A fitted model's guesses (not calculations):

When MgAl2GeAs4 (I-4, No. 82) is calculated with ML-r2SCAN+rVV10, the bulk modulus B is 69 GPa.

We ran ML-r2SCAN with HSE06 band edges on interstitial H in InAlP2 (I-42d) (in the growth that favours it most) (remark: further charges may be stable) and found that its formation energy (EF = Eg/2) is 1.92 eV.

We ran ML-HSE06 hybrid DFT on the (101) surface of CsCuO (I41/amd) (from the bulk band edges) and found that its IP is 2.46 eV.

When β-Ga2O3(100) contacted by ZrRh3 is calculated with ML-r2SCAN with HSE06 band edges (remark: this method failed a lab check), the Schottky barrier height for electrons is 0.36 eV.